{"formula": "triclinic C₁₃Cl₁₂NiN₈", "sg": "P1̄", "xc": "ML-HSE06 hybrid DFT", "estimated electronic band gap [eV]": 3.5}
{"formula": "monoclinic CaAgCuCl₄", "sg": "C2/m", "case": "Cl vacancy hopping, ion charge: -1, path: the easiest", "xc": "ML-r2SCAN on a learned potential's paths", "activation energy for migration [eV]": 0.3}
{"formula": "Mn2Pd3", "sg": "Pnnm", "xc": "ML-r2SCAN meta-GGA", "Drude plasma frequency [eV]": 3.4}
{"formula": "C11H19I2NO3TmS2", "sg": "P-1", "xc": "ML-r2SCAN+rVV10", "CBM effective mass [m0]": 8}
{"formula": "tetragonal B₁₆SbAs₈P₇", "sg": "I4̄", "case": "As_Sb + Sb_As antisite pair, charge: 0", "xc": "ML-r2SCAN meta-GGA", "defect formation energy E_form of a closely spaced antisite pair [eV]": -0.3}
{"formula": "orthorhombic Mn₂Fe₄SnAl", "sg": "Pba2", "case": "(100) surface", "xc": "ML-r2SCAN meta-GGA", "specific surface energy [J/m²]": 1.6}
{"formula": "ZrRh₃ in contact with Si (110)", "xc": "ML-r2SCAN meta-GGA", "interface energy [J/m²]": -1.2}
{"formula": "Nb", "case": "dilute La dopant", "xc": "ML-r2SCAN meta-GGA", "solution energy referenced to the solute's elemental chemical potential [eV]": 2.0}